{"compound": "TiN(001)/HfSi(111) interface", "method": "ML-r²SCAN+rVV10", "remark": "this method failed a lab check", "work of separation [J m-2]": 1.8}